Machine-learning estimates, not calculations

At the estimated HSE06 level, Nb on Hf's site next to Ta on Hf's site in HfO2 in Pca21 (remark: shallow levels aren't counted) shows a (2-/3-) thermodynamic transition level above the valence band edge of 5.39 eV.
According to surrogate HSE06, the Sc-H pair (Sc_Si–H_i) in 4H-SiC has a pairing energy for (Sc_Si-H_i)[2-] formed from Sc_Si[-] + H_i[-] (energy cost of separating the pair) of -0.02 eV.
At the ML-estimated HSE06 level, the Ga-vacancy pair (Ga_O–V_O) in rhombohedral LaAlO3 in R-3c shows a pairing energy for (Ga_O-V_O)[7+] formed from Ga_O[5+] + V_O[2+] (energy cost of separating the pair) of -0.93 eV.
At the surrogate HSE06 level, interstitial C next to interstitial Cu in beta-Ga2O3 in C2/m (remark: shallow levels aren't counted) shows a (3+/2+) thermodynamic transition level above the valence band edge of 2.02 eV.
At the surrogate HSE06 level, the In-F pair (In_Y–F_i) in cubic Y2O3 in Ia-3 shows a pairing energy for (In_Y-F_i)[+] formed from In_Y[0] + F_i[+] (energy cost of separating the pair) of 0.3 eV.
According to ML-estimated HSE06, the Cl-Re pair (Cl_Te–Re_Zn) in zinc-blende ZnTe (remark: shallow levels aren't counted) has a (+/0) thermodynamic transition level below the conduction band edge of 0.96 eV.
According to surrogate HSE06, the Mg-Te pair (Mg_Mo–Te_S) in molybdenite (MoS2) in P63/mmc has a pairing energy for (Mg_Mo-Te_S)[-] formed from Mg_Mo[-] + Te_S[0] (energy cost of separating the pair) of 0.59 eV.
According to ML-estimated HSE06, the N-Ta pair (N_O–Ta_Cu) in Cu2 O1 in Pn-3m has a pairing energy for (N_O-Ta_Cu)[0] formed from N_O[-] + Ta_Cu[+] (energy cost of separating the pair) of 1.01 eV.
At the ML-estimated HSE06 level, the Cu-Na pair (Cu_i–Na_i) in α-quartz SiO2 shows a pairing energy for (Cu_i-Na_i)[0] formed from Cu_i[-] + Na_i[+] (energy cost of separating the pair) of 1.8 eV.
At the ML-HSE06 level, the As-Sn pair (As_O–Sn_Zr) in zircon-type ZrSiO4 shows a pairing energy for (As_O-Sn_Zr)[2+] formed from As_O[2+] + Sn_Zr[0] (energy cost of separating the pair) of 0.71 eV.
At the surrogate HSE06 level, Fe_i migration in corundum Al2O3 in R-3c (neutral charge state) shows a migration barrier of 2.15 eV.
At the surrogate HSE06 level, the Be-Li pair (Be_i–Li_i) in C in Fd-3m shows a pairing energy for Fermi energy at the conduction band edge (energy cost of separating the pair) of 1.82 eV.
According to ML-HSE06, a Te dopant on a N site adjacent to interstitial vanadium in alpha-GaN (remark: shallow levels aren't counted) has a (+/0) thermodynamic transition level above the valence band edge of 3.14 eV.
According to estimated r²SCAN, Pd_i migration in monoclinic ZrO2 in P21/c (1+ charge state) has a migration barrier of 2.74 eV.
At the ML-estimated HSE06 level, the W-vacancy pair (W_Zr–V_O) in ordered Hf0.5Zr0.5O2 in Pc (an ordered alloy) (remark: shallow levels aren't counted) shows a (-/2-) thermodynamic transition level above the valence band edge of 4.65 eV.
According to ML-HSE06, Ge on Ce's site next to Ta on Ce's site in cubic CeO2 has a pairing energy for (Ge_Ce-Ta_Ce)[2+] formed from Ge_Ce[+] + Ta_Ce[+] (energy cost of separating the pair) of 0.36 eV.
According to surrogate HSE06, Se on As's site next to Y on Ga's site in zinc-blende GaAs in F-43m has a pairing energy for Fermi energy at mid-gap (energy cost of separating the pair) of 0.21 eV.
According to surrogate HSE06, the Co-O pair (Co_i–O_i) in wurtzite AlN in P63mc has a pairing energy for (Co_i-O_i)[-] formed from Co_i[+] + O_i[2-] (energy cost of separating the pair) of 1.68 eV.
At the ML-predicted HSE06 level, interstitial Cl next to interstitial Mn in bixbyite In2O3 in Ia-3 shows a pairing energy for (Cl_i-Mn_i)[3+] formed from Cl_i[+] + Mn_i[2+] (energy cost of separating the pair) of -0.45 eV.
According to estimated HSE06, interstitial Cr next to interstitial Na in diamond cubic Si in Fd-3m (remark: shallow levels aren't counted) has a (2+/+) thermodynamic transition level above the valence band edge of 0.66 eV.
At the ML-estimated HSE06 level, the B-Fe pair (B_Be–Fe_i) in bromellite (BeO) shows a pairing energy for Fermi energy at mid-gap (energy cost of separating the pair) of -0.05 eV.
According to ML-predicted HSE06, the Si-Ta pair (Si_Al–Ta_Al) in cubic AlAs (remark: shallow levels aren't counted) has a (+/0) thermodynamic transition level above the valence band edge of 2.07 eV.